{"compound": "Os4Tl9Rb15Br42", "space_group": "I4122, no. 98", "method": "ML-r2SCAN+rVV10", "gap slope with pressure [meV/GPa]": -50}
{"compound": "MnZn2TeO6", "space_group": "C2/c, no. 15", "method": "ML-r2SCAN+U", "gap slope with pressure [meV/GPa]": 9}
{"compound": "InPbF4", "space_group": "P1, no. 1", "method": "ML-r2SCAN", "gap slope with pressure [meV/GPa]": -10}
{"compound": "LiEuMnO4", "space_group": "Pbcm", "method": "ML-r2SCAN", "gap slope with pressure [meV/GPa]": 7}